Learned estimates of DFT results for possibly hypothetical materials (not calculations):

With ML-r2SCAN, we obtain for Cu2Y2Se2SO (space group #62) a static dielectric constant of 18. Calculations on Ni3Rb2Se4 (space group #69) with ML-r2SCAN and r2SCAN+rVV10 yield a static dielectric constant of 9. With ML-r2SCAN+U and HSE06, we obtain for NiCaP4O12 (space group #15) a static dielectric constant of 5.5. With ML-HSE06, we obtain for MgCr2O6 (space group C2/m) a static dielectric constant of 9. Calculations on Ca3Fe3P4O16 (space group #1) with ML-r2SCAN+U and HSE06 yield a static dielectric constant of 11. With ML-r2SCAN, we obtain for ScCuBaO3 (space group #63) a static dielectric constant of 18. With ML-r2SCAN, we obtain for Zr2ScMgO5N (space group #1) a static dielectric constant of 19. Calculations on Mn2SnF6 (space group #136) with ML-r2SCAN+U and HSE06 yield a static dielectric constant of 13. Calculations on YKO2 (space group #167) with ML-r2SCAN yield a static dielectric constant of 13. Calculations on GeInO3 (space group #14) with ML-HSE06 yield a static dielectric constant of 11. With ML-HSE06, we obtain for Y2Sr3P4 (space group #164) a static dielectric constant of 28. With ML-r2SCAN, we obtain for RbNaNiAs2 (space group Cmcm) a static dielectric constant of 14. Calculations on Zn3Hg3Te4Se2 (space group R3m) with ML-HSE06+D3 yield a static dielectric constant of 15. With ML-r2SCAN, we obtain for In2NbTiSeO6 (space group #146) a static dielectric constant of 34. With ML-r2SCAN+U and HSE06, we obtain for Mn2Si(P2O7)2 (space group C2/c) a static dielectric constant of 6.3. With ML-r2SCAN, we obtain for Si7Ag14MoO24 (space group #70) a static dielectric constant of 10. Calculations on Ta2HfK4O7 (space group #156) with ML-r2SCAN yield a static dielectric constant of 13. With ML-PBEsol, we obtain for Ca2AlO3F (space group #62) a static dielectric constant of 12. Calculations on Li3B3O8H4 (space group #20) with ML-r2SCAN yield a static dielectric constant of 5.2. Calculations on ZnK2GeO4 (space group #2) with ML-r2SCANh yield a static dielectric constant of 8. With ML-r2SCAN, we obtain for WCdBa2O6 (space group #14) a static dielectric constant of 28. Calculations on PbZnP2O7 (space group #2) with ML-r2SCAN+U and HSE06 yield a static dielectric constant of 14. With ML-r2SCAN, we obtain for MgRb3H5 (space group #18) a static dielectric constant of 8. With ML-r2SCANh, we obtain for GaNd3O6 (space group #148) a static dielectric constant of 15. With ML-r2SCAN, we obtain for WBi2TiO8 (space group #88) a static dielectric constant of 77. With ML-r2SCAN+U and HSE06, we obtain for Cd3Zr5S8Cl6O8 (space group #12) a static dielectric constant of 9. With ML-r2SCAN, we obtain for Zr2Sr9I2N8 (space group #187) a static dielectric constant of 18. With ML-r2SCAN, we obtain for RbClO4 (space group #88) a static dielectric constant of 5.0. With ML-HSEsol, we obtain for In4Rb2S7 (space group #225) a static dielectric constant of 14. Calculations on AuMg4Y5O12 (space group #9) with ML-r2SCAN yield a static dielectric constant of 16. Calculations on Y2CoSe4 (space group #82) with ML-r2SCAN and PBEsol+U yield a static dielectric constant of 20. Calculations on Hf(PtN2)F2 (space group P4/mmm) with ML-r2SCANh yield a static dielectric constant of 24.